Compound & Theory & Interface energy [J/m2] \\
\hline
VPt$_{3}$ on a SiGe (001) substrate & ML-r²SCAN & -0.59 \\
BaGe on a Si (111) substrate, with Ge segregated at the interface & ML-r²SCAN & 0.30 \\
HfMo$_{2}$ on a ZnO (0001) substrate & ML-r²SCAN & -4.20 \\
Hf5Ge3 on GaN(0001) & ML-r²SCAN & 0.60 \\
MnSi on an AlAs (110) substrate & ML-r²SCAN & 2.35 \\
IrGe on a CdTe (001) substrate & ML-r²SCAN & 1.01 \\
PtCoO$_{2}$ on an O-terminated diamond (001) substrate & ML-r²SCAN & -2.85 \\
V$_{3}$Ir on an AlGaSb$_{2}$ (001) substrate & ML-r²SCAN & 1.17 \\
ZrGa on an α-Ga$_{2}$O$_{3}$ (0001) substrate & ML-r²SCAN & -1.93 \\
PtPb$_{4}$ on a H-terminated diamond (001) substrate & ML-r²SCAN & 0.68 \\
ScNiSi on a GaAs (110) substrate & ML-r²SCAN & 0.41 \\
Rh2Sn on BAs(110) & ML-r²SCAN & 0.94 \\
LaZn on a diamond (110) substrate & ML-r²SCAN & 3.29 \\
WSi2 on BAs(110) & ML-r²SCAN & 2.10 \\
VRh$_{3}$ on an AlN (10$\bar{1}$0) substrate & ML-r²SCAN & 2.46 \\
NiP on Si(110) & ML-r²SCAN & 0.98 \\
Pd2Ge on CdTe(001) & ML-r²SCAN & 0.85 \\
Ti$_{3}$Ga on an AlGaAs$_{2}$ (001) substrate & ML-r²SCAN & 0.23 \\
ZrH on an InP (110) substrate & ML-r²SCAN & -0.85 \\
ZrSi on ZnO(0001) & ML-r²SCAN & -2.32 \\
Ti$_{3}$Pd$_{5}$ on a 4H-SiC (0001) substrate & ML-r²SCAN & 1.50 \\
W$_{5}$Si$_{3}$ on an AlSb (001) substrate & ML-r²SCAN & 1.54 \\
LaPd3 on ZnO(0001) & ML-r²SCAN & -1.04 \\
Ni$_{3}$Ge on an InAlP$_{2}$ (001) substrate & ML-r²SCAN & 0.75 \\